Machine-learning estimates, not calculations

At the ML-HSE06 level, the Li_Hf-N_i complex in monoclinic HfO2 shows an equilibrium binding energy at mid-gap of 1.7 eV.
According to ML-predicted HSE06, an interstitial Co atom and C occupying one N site on neighbouring sites in hexagonal GaN has a binding energy (attraction positive) for C_N(-1) + Co_i(+2) → C_N–Co_i(+1) of 1.63 eV.
According to ML-predicted r2SCAN, Re_Si + V_Si complex with charge -1 in 4H-SiC has a kinetic barrier to long-range diffusion of 4.08 eV.
At the ML-estimated HSE06 level, Ru migration by the interstitial mechanism in ZrO2 in P42/nmc (tetragonal, charge +2) shows a migration enthalpy of 2.72 eV.
At the ML-HSE06 level, Ag on Cd's site next to La on Cd's site in sphalerite-type CdTe shows a binding energy of the complex formed via Ag_Cd(-1) + La_Cd(+1) → Ag_Cd–La_Cd(0) of 0.31 eV.
According to ML-estimated r2SCAN, the +2 state of interstitial He atoms in wurtzite AlN has an energy barrier for diffusion (excluding formation) of 1.85 eV.
At the ML-HSE06 level, La substituting for Si immediately neighbouring a single Nb atom replacing Si in hafnon, HfSiO4 shows an energy gain upon La_Si(-1) + Nb_Si(-1) → La_Si–Nb_Si(-2) of 0 eV.
At the ML-estimated HSE06 level, the Ga_Si-Ni_i complex in zinc-blende SiGe (an ordered alloy) shows a binding energy of the complex formed via Ga_Si(-1) + Ni_i(0) → Ga_Si–Ni_i(-1) of 0.11 eV.
At the estimated HSE06 level, a Zn atom occupying a Mg site next to Zn replacing a Mg atom in B1 MgO shows a defect-pair binding energy for Zn_Mg(-1) + Zn_Mg(-1) → Zn_Mg–Zn_Mg(-2) of 0.1 eV.
According to ML-predicted HSE06, a complex of an As_Al substitution and a Ga_Al substitution in corundum (Al2O3) has an equilibrium binding energy at the valence band's top of -0.15 eV.
According to ML-HSE06, Mg occupying one Si site in the first coordination shell of Ag substituting for Si in α-quartz SiO2 (remark: shallow levels aren't counted) has a E(-3/-4) − E_VBM of 4.81 eV.
According to surrogate HSE06, a Ti atom occupying a B site paired with an extra, interstitial Li atom in h-BN in P63/mmc has a binding energy of the neutral pair of 2.8 eV.